Estimated by a model fitted to DFT

## baddeleyite-type HfO2, pair made of the N interstitial and the N interstitial
estimated hybrid DFT (HSE06) results
E_bind (> 0 is attractive) for N_{i}^-3 + N_{i}^-1 → (N_{i}-N_{i})^-4: -0.04 eV

## 4H-SiC, V_{C}-mediated Sn_{C} diffusion, neutral
estimated DFT (r2SCAN) results
migration barrier: 5.77 eV